## a-Y30P10O40.2N19.8
ML-r²SCAN with HSE06's shift results
remark: a learned potential made the glass; this method failed a lab check
estimated Tauc gap: 4.0 eV

## a-Al15.5La11.7Hf10.6O62.1
ML-r²SCAN with HSE06's shift results
remark: a learned potential made the glass; this method failed a lab check
estimated Tauc gap: 5.7 eV

## amorphous Ti66Li34 oxide
ML-r²SCAN with HSE06's shift results
remark: a learned potential made the glass; this method failed a lab check
estimated Tauc gap: 4.2 eV

## a-Ta20.5Hf10.1O65.2N4.2
ML-r²SCAN with HSE06's shift results
remark: a learned potential made the glass; this method failed a lab check
estimated Tauc gap: 4.3 eV

## amorphous Ni70Lu30 oxynitride with 50% N
ML-r²SCAN with HSE06's shift results
remark: a learned potential made the glass; this method failed a lab check
estimated Tauc gap: 2.9 eV

## amorphous zirconium-tellurium-selenium-sulfur (15 at.% Zr, 26 at.% Te, 36 at.% Se and 23 at.% S)
ML-r²SCAN with HSE06's shift results
remark: a learned potential made the glass; this method failed a lab check
estimated Tauc gap: 1.0 eV

## amorphous Zr47Hf37Si16 oxynitride with 5% N
ML-r²SCAN with HSE06's shift results
remark: a learned potential made the glass; this method failed a lab check
estimated Tauc gap: 4.6 eV

## a-Ta24.2Al6.1O69.7
ML-r²SCAN with HSE06's shift results
remark: a learned potential made the glass; this method failed a lab check
estimated Tauc gap: 4.7 eV

## a-Hf31.1La2.7O66.2
ML-r²SCAN with HSE06's shift results
remark: a learned potential made the glass; this method failed a lab check
estimated Tauc gap: 5.5 eV

## a-Hf27.7Y14.9O16.6N40.7
ML-r²SCAN with HSE06's shift results
remark: a learned potential made the glass; this method failed a lab check
estimated Tauc gap: 2.9 eV

## a-Zr12.3Hf11.6Al11.3O64.8
ML-r²SCAN with HSE06's shift results
remark: a learned potential made the glass; this method failed a lab check
estimated Tauc gap: 5.4 eV

## amorphous Hf80Sc14Ta6 oxide
ML-r²SCAN with HSE06's shift results
remark: a learned potential made the glass; this method failed a lab check
estimated Tauc gap: 5.2 eV

## a-P16.5Te14.1O69.4
ML-r²SCAN with HSE06's shift results
remark: a learned potential made the glass; this method failed a lab check
estimated Tauc gap: 3.8 eV

## a-Ta22Ti7.7O70.3
ML-r²SCAN with HSE06's shift results
remark: a learned potential made the glass; this method failed a lab check
estimated Tauc gap: 4.4 eV

## amorphous Al53Fe47 oxide
ML-r²SCAN with HSE06's shift results
remark: a learned potential made the glass; this method failed a lab check
estimated Tauc gap: 4.1 eV

## amorphous tungsten-selenium (4 at.% W and 96 at.% Se)
ML-r²SCAN with HSE06's shift results
remark: a learned potential made the glass; this method failed a lab check
estimated Tauc gap: 1.4 eV

## amorphous Ge64Se36
ML-r²SCAN with HSE06's shift results
remark: a learned potential made the glass; this method failed a lab check
estimated Tauc gap: 0.5 eV

## a-Ta22.4Sc8.7O68.9
ML-r²SCAN with HSE06's shift results
remark: a learned potential made the glass; this method failed a lab check
estimated Tauc gap: 4.8 eV

## a-Bi21.48Ti10.74Ge4.07Sc0.74O62.96
ML-r²SCAN with HSE06's shift results
remark: a learned potential made the glass; this method failed a lab check
estimated Tauc gap: 3.6 eV

## amorphous Zr60Si21Co19 oxide
ML-r²SCAN with HSE06's shift results
remark: a learned potential made the glass; this method failed a lab check
estimated Tauc gap: 4.7 eV

## amorphous Si82Nb18 oxynitride with 20% N
ML-r²SCAN with HSE06's shift results
remark: a learned potential made the glass; this method failed a lab check
estimated Tauc gap: 3.9 eV

## amorphous Zr oxynitride with 42% N
ML-r²SCAN with HSE06's shift results
remark: a learned potential made the glass; this method failed a lab check
estimated Tauc gap: 3.1 eV

## amorphous indium-arsenic-tellurium (66 at.% In, 9 at.% As and 25 at.% Te)
ML-r²SCAN with HSE06's shift results
remark: a learned potential made the glass; this method failed a lab check
estimated Tauc gap: 0.3 eV

## amorphous Ge11P11S61Te17
ML-r²SCAN with HSE06's shift results
remark: a learned potential made the glass; this method failed a lab check
estimated Tauc gap: 1.5 eV